{"compound": "In0.5Ga0.5As/AlAs0.6875P0.3125, strained to InP (001)", "method": "ML-HSE06 + spin-orbit coupling", "remark": "this method failed a lab check", "hole barrier from the first layer into the second [eV]": 0.4}